Learned estimates of DFT results for possibly hypothetical materials (not calculations)

Calculations on tetragonal La3GaGe [I4/mmm, tetragonal] with ML-r2SCAN meta-GGA yield a Debye temperature of 208 K.
With ML-r2SCAN meta-GGA, we obtain for Gd2Y2S3O3 [P4/m] a Debye temperature of 350 K.
Calculations on monoclinic Zn2Ge2As3P [C2, monoclinic] with ML-r2SCAN+rVV10 yield a Debye temperature of 360 K.
Calculations on monoclinic BaPtAu6 [C2/m, monoclinic] with ML-r2SCAN meta-GGA yield a Debye temperature of 140 K.
Calculations on orthorhombic Ba2Zn2FeMnO7 [Ima2, orthorhombic] with ML-r2SCAN+U yield a Debye temperature of 398 K.
With ML-r2SCAN meta-GGA, we obtain for tetragonal Co4AuP5 [P4/mmm, tetragonal] a Debye temperature of 417 K.
Calculations on orthorhombic Ca3In2Sb4 [Pnnm, orthorhombic] with ML-r2SCAN+rVV10 yield a Debye temperature of 232 K.
With ML-r2SCAN meta-GGA, we obtain for orthorhombic Tl2AgH3O3 [Pbcm, orthorhombic] a Debye temperature of 153 K.